Machine-learning estimates, not calculations

NiMnSb(110) (F-43m) on top of PtGe2(110) (Pnnm) / ML-estimated r2SCAN+rVV10 / work of interfacial separation: 1.96 J/m^2
Rh(110) (Fm-3m) on top of TiSi2(021) (Cmcm) / ML-estimated r2SCAN+rVV10 / work of interfacial separation: 5.37 J/m^2
film of Ga(010) on TaSi2(0001) / ML-estimated r2SCAN+rVV10 (remark: this method has passed no lab check, and failed one on pairs that react) / work of separation (WoS): 2.51 J/m^2
Ti2AlN(0001) (P63/mmc) on top of SrH2(001) (Pnma) / ML-estimated r2SCAN+rVV10 (remark: this method failed a lab check: work of separation) / work of interfacial separation: 1.73 J/m^2
film of Pb(111) on NbC(110) / ML-estimated r2SCAN+rVV10 (remark: this method has passed no lab check, and failed one on pairs that react) / work of separation (WoS): 1.96 J/m^2
TiSi(001) (Pnma) on top of SmRh(110) (Pm-3m) / ML-estimated r2SCAN+rVV10 / work of interfacial separation: 2.76 J/m^2
LuMg(111) (Pm-3m) on top of K2S(111) (Fm-3m) / ML-estimated r2SCAN+rVV10 (remark: this method failed a lab check: work of separation) / work of interfacial separation: 1.16 J/m^2
LiPd(0001) (P-6m2) on top of ZnAl2S4(111) (Fd-3m) / ML-estimated r2SCAN+rVV10 (remark: this method failed a lab check: work of separation) / work of interfacial separation: 1.97 J/m^2
CaBr2(010) (Pnnm) on top of TcP3(100) (Pnma) / ML-estimated r2SCAN+rVV10 / work of interfacial separation: 0.41 J/m^2
NbSb2(10-1) (C2/m) on top of Rh(110) (Fm-3m) / ML-estimated r2SCAN+rVV10 / work of interfacial separation: 3.38 J/m^2
HfB2(10-11) (P6/mmm) on top of ZnAs(001) (Pbca) / ML-estimated r2SCAN+rVV10 (remark: this method failed a lab check: work of separation) / work of interfacial separation: 1.83 J/m^2
film of Re(0001) on MgAl2O4(001) / ML-estimated r2SCAN+rVV10 (remark: this method failed a lab check: a work of adhesion's change between two substrates) / work of separation (WoS): 0.9 J/m^2